Predictions of a model fitted to DFT for materials that may not exist

Ca3Pt2Bi3 (Cmcm, orthorhombic)
functional: ML-r2SCAN, quasi-harmonic to first order
r²SCAN orientation-averaged coefficient of linear thermal expansion at 300 K: 16.7 ×10⁻⁶ K⁻¹

MnFe4Ga (F-43m)
functional: ML-r2SCAN, quasi-harmonic to first order
r²SCAN orientation-averaged coefficient of linear thermal expansion at 300 K: 14.6 ×10⁻⁶ K⁻¹

SnS2O8 (C2/c, monoclinic)
functional: ML-r2SCAN meta-GGA
average linear thermal expansion coefficient at 300 K: 19.2 ×10⁻⁶ K⁻¹

SrSc3As3 (Pnma, orthorhombic)
functional: ML-r2SCAN, quasi-harmonic to first order
r²SCAN orientation-averaged coefficient of linear thermal expansion at 300 K: 11.9 ×10⁻⁶ K⁻¹

SbInS3 (Pnma, orthorhombic)
functional: ML-r2SCAN meta-GGA
average linear thermal expansion coefficient at 300 K: 14.8 ×10⁻⁶ K⁻¹

TaVCdS4 (Immm, orthorhombic)
functional: ML-r2SCAN+rVV10
average linear thermal expansion coefficient at 300 K: 8.6 ×10⁻⁶ K⁻¹

La8AgAu2 (C2/m)
functional: ML-r2SCAN meta-GGA
average linear thermal expansion coefficient at 300 K: 12.0 ×10⁻⁶ K⁻¹

Pd5PbSi (P-3m1, trigonal)
functional: ML-r2SCAN, quasi-harmonic to first order
r²SCAN orientation-averaged coefficient of linear thermal expansion at 300 K: 13.5 ×10⁻⁶ K⁻¹

Cs2KBP2 (C2/m, monoclinic)
functional: ML-r2SCAN+rVV10
average linear thermal expansion coefficient at 300 K: 26.4 ×10⁻⁶ K⁻¹

TaReC (P4/nmm, tetragonal)
functional: ML-r2SCAN meta-GGA
average linear thermal expansion coefficient at 300 K: 5.0 ×10⁻⁶ K⁻¹

Sr3TcO6 (P2_1/c, monoclinic)
functional: ML-r2SCAN, quasi-harmonic to first order
r²SCAN orientation-averaged coefficient of linear thermal expansion at 300 K: 9.5 ×10⁻⁶ K⁻¹

LiMgCu (Cmcm)
functional: ML-r2SCAN, quasi-harmonic to first order
r²SCAN orientation-averaged coefficient of linear thermal expansion at 300 K: 25.4 ×10⁻⁶ K⁻¹

FeMn (Pm-3m, cubic)
functional: ML-r2SCAN, quasi-harmonic to first order
r²SCAN orientation-averaged coefficient of linear thermal expansion at 300 K: 13.3 ×10⁻⁶ K⁻¹

LiCrCoP2O8 (P3m1, trigonal)
functional: ML-r2SCAN, quasi-harmonic to first order
r²SCAN orientation-averaged coefficient of linear thermal expansion at 300 K: 7.1 ×10⁻⁶ K⁻¹

Cu3NiSi8 (Pm-3m, cubic)
functional: ML-r2SCAN, quasi-harmonic to first order
r²SCAN orientation-averaged coefficient of linear thermal expansion at 300 K: 10.7 ×10⁻⁶ K⁻¹

ScTaO4 (P2/c)
functional: ML-r2SCAN meta-GGA
average linear thermal expansion coefficient at 300 K: 4.3 ×10⁻⁶ K⁻¹